Machine-learning estimates, not calculations

| Formula | Functional | Remark | Work of separation [J/m²] |
|---|---|---|---|
| TiSb2(112) grown on Ta3AlC2(0001) | estimated r²SCAN+rVV10 | - | 3.53 |
| R-3 NiTiO3(10-11) on P2/c MgWO4(010) | estimated r²SCAN+rVV10 | - | 0.95 |
| Hf(10-10) grown on ZnO2H2(001) | estimated r²SCAN+rVV10 | this method failed a lab check: work of separation | 2.81 |
| PrMg2(100) grown on Ti2C(100) | estimated r²SCAN+rVV10 | - | 2.4 |
| SrPd5(11-21) grown on Cu3Ge(100) | estimated r²SCAN+rVV10 | - | 2.94 |
| Fm-3m HfC(100) on Pnma Cr3C(001) | estimated r²SCAN+rVV10 | - | 4.03 |
| TiB2(10-11) grown on Cu(100) | estimated r²SCAN+rVV10 | - | 3.25 |
| Ir(001) on NiSi2(110) (fluorite structure) | estimated r²SCAN+rVV10 | this method has passed no lab check, and failed one on pairs that react | 4.86 |